Within ML-r2SCAN+rVV10, Na2Sn(OH)6 in R3c is found to have an electron effective mass m* of 0.5 m_0.
Ti5Fe4Co4Ir in P63/mmc was studied in ML-DFT (r2SCAN), where its ΔEf equals -0.3 eV per atom.
Mg and Sn on each other's sites in Mg3SnN in Pm-3m (charge: 0) was studied in ML-DFT (r2SCAN), where its site-exchange energy for two neighboring atoms equals 2.2 eV.
Within ML-r2SCAN+rVV10 with HSE06 band edges, a Sn(Bi) center in α-NaFeO2-type KBiS2 (under the most favorable growth conditions for the defect) (remark: further charges may be stable) is found to have a defect formation energy with EF halfway between the VBM and CBM of 0.2 eV.
Within ML-r2SCAN+rVV10, a pair of S_Be and Be_S antisite defects in BeGa2S4 in I-42m (charge: 0) is found to have a site-exchange energy for two neighboring atoms of 5.7 eV.
Within ML-DFT (r2SCAN), Hf4ZnC2N in R-3m is found to have a plasma energy ħω_p of 3.5 eV.
Within ML-DFT (r2SCAN), amorphous Ta80Mg14Si6 oxide (remark: a learned potential made the glass) is found to have an ε(0) of 17.
Within ML-DFT (r2SCAN), AgZn2GaTe4 in I-42m is found to have a G-modulus of 21 GPa.
a TaB (010)/HgF2 (111) stack, coincidence cell 3 was studied in ML-r2SCAN+rVV10 with HSE06 band edges (remark: this method failed a lab check), where its Ec − EF at the interface equals -0.3 eV.
Within ML-r2SCAN+rVV10, the interface between CuPd (110) and TaC (110) (remark: this method failed a lab check) is found to have a work of separation of 4.0 J m⁻².
A pair of P_Sn and Sn_P antisite defects in ZnSnP2 in P-42c (charge: 0) was studied in ML-r2SCAN+rVV10, where its site-exchange energy for two neighboring atoms equals 1.7 eV.
Within ML-DFT-PBEsol, Hf8Th3Sc4N16 in P21 is found to have a G-modulus of 149 GPa.